Values estimated by a neural network for real and hypothetical materials.

non-crystalline Te-Ge-Se (30 at.% Ge and 22 at.% Se, balance Te) by ML-r²SCAN+rVV10 (remark: a learned potential made the glass) -> volumetric mass density 5.04 g/cm^3
kuksite (Pb₃Zn₃TeO₁₄P₂) by ML-r²SCANh -> ε_∞ 3.56
P4/mmm NbRu(111) on P-31m SrSb2O6(10-12) by ML-r²SCAN+rVV10 (remark: this method failed a lab check) -> separation work 3.65 J/m^2
interface of AlAs₁₋ₓSbₓ (x = 0.4375) with GaAs₁₋ₓSbₓ (x = 0.875) grown on In₀.₀₄₆Al₀.₉₅₄Sb(110) by ML-HSE06 + spin-orbit coupling (remark: this method failed a lab check) -> conduction band lineup (second layer measured from the first layer) -0.35 eV
cubic RbCl(100)/tetragonal ScVO₄(100) heterojunction by ML-r²SCAN+rVV10 with HSE06 band edges -> valence band lineup (film measured from the substrate) 0.65 eV
interface between TiSb and amorphous HfO₂, with 4.5 interfacial O atoms per nm² by ML-DFT (r2SCAN) (remark: a learned potential made the glass; this method failed a lab check) -> EWF 3.94 eV
Co₄MnSi₃ (space group Amm2), (100)-oriented surface by ML-DFT (r2SCAN) -> work function 4.42 eV
non-crystalline As-Se-Si-S (29 at.% Se, 14 at.% Si and 6 at.% S, balance As) by ML-hybrid DFT (HSE06) (remark: a learned potential made the glass) -> predicted gap without tail states 2.12 eV
interface of KTaO₃ with SrSnO₃ grown on KNbO₃(001) by an ML model of a dielectric-dependent hybrid + spin-orbit coupling (remark: this method failed a lab check) -> conduction band lineup (second layer measured from the first layer) 0.30 eV
InSb3S6 (space group P21/m), (100) surface by ML-r²SCAN+rVV10 -> specific surface energy 0.22 J/m^2
P63/mmc Hf(0001) on R-3c LaAlO3(11-20) by ML-r²SCAN+rVV10 with HSE06 band edges (remark: this method failed a lab check) -> Φ_Bn 0.78 eV
TiSc₅N₄ (space group C2/m) by ML-DFT (r2SCAN) -> predicted E_g 0.00 eV
Cr₆Ga₅ (space group C2/m), (100)-oriented surface by ML-r²SCAN+rVV10 -> work function 4.43 eV
non-crystalline Fe-N-W (46 at.% N and 4 at.% W, balance Fe) by ML-DFT (r2SCAN) (remark: a learned potential made the glass; the modulus is about 15% above a fully relaxed glass's) -> Young's modulus E 136 GPa
cubic ScSe(100)/tetragonal MnPt(001) junction by ML-r²SCAN+rVV10 (remark: this method failed a lab check) -> separation work 2.54 J/m^2
Bi3SbTe2 (space group C2/c) by ML-hybrid DFT (HSE06) -> predicted E_g 0.00 eV